crystal  symmetry  system  theory  result
VNiAl2  I4/mmm  neutral vacancy on the vanadium sublattice (v(V)), V-rich limit  ML-r²SCAN  defect formation energy 1.41 eV
Si(110) with a PtSn overlayer  -  -  ML-r²SCAN  interface energy 0.34 J/m²